Task: estimate the ML-DFT-r2SCAN result for Mg2Al2O5 (P4_2/nmc, #137).
Answer: direction-averaged phonon thermal conductivity of the isotopically pure crystal at room temperature from the Boltzmann transport equation with r2SCAN 16.3 W/(m·K)